Estimates only: a machine-learned model predicted what each named method would give, and no value below is a calculation or measurement. Some random noise has been added.

Q: What is the ML-estimated r2SCAN interface segregation energy (lowest-energy interface site minus semiconductor bulk site) for a single Co interstitial at the a-Ta₀.₉Nb₀.₁O₂.₅/Si(001) interface (remark: an idealized interface; a learned potential made the glass)? A: -0.5 eV.
For Ba on Ge's site next to Br on Si's site in zinc-blende SiGe (F-43m, an ordered alloy), the binding energy of the complex (positive means attraction) for neutral pair from neutral constituents expected from ML-estimated HSE06 is 3.5 eV.
The ML-estimated HSE06 complex binding energy (neutral pair from neutral constituents, energy cost of separating the pair) for the Li-Au pair (Li_i–Au_i) in 3C-gallium phosphide is 1.5 eV.
Turning to the Li interstitial at the plane of contact between CoSi₂ and SiGe(110) (remark: an idealized interface), the ML-estimated r2SCAN solute segregation energy (energy with the dopant at its preferred interface site less that with it in the semiconductor) amounts to -0.54 eV.
With ML-estimated r2SCAN, the work of separation after relaxation for the In(101)/VN(001) boundary decorated with 2.2 atoms/nm² of B (remark: not checked against measurements) is 0.8 J/m2.
For the binding energy of the complex (neutral defects, positive means attraction) for substitutional niobium next to substitutional platinum in diamond cubic Si (No. 227), the ML-estimated HSE06 value is 1.8 eV.
Property: binding energy of the complex (positive means attraction) for neutral pair from neutral constituents; system: a Sc–Cu defect pair (Sc_Be–Cu_i) in bromellite (BeO); ML-estimated HSE06 value: 0.44 eV.
The entry for an interface between Au and Si(111) containing the Al interstitial (remark: an idealized interface) records the ML-estimated r2SCAN segregation energy (minimum dopant energy over interface sites minus its energy within the semiconductor) as -3.6 eV.
For reference, the ML-estimated r2SCAN work of separation after relaxation for Au(111) deposited over 3.0e14 O atoms per square centimetre on Co-terminated CoSi(111) (remark: not checked against measurements) is 1.3 J/m2.
ML-estimated HSE06 predicts the binding energy of the complex (> 0 is attractive) for neutral pair from neutral constituents for the V(La)-Sb(Al) complex in rhombohedral perovskite LaAlO₃ to be 5.6 eV.
